Surrogate-model predictions for materials that may not exist.

amorphous Si73K11Ba10Ge6 oxide by ML-r2SCAN+rVV10 (remark: a learned potential made the glass) => formation energy per atom -2.90 eV/atom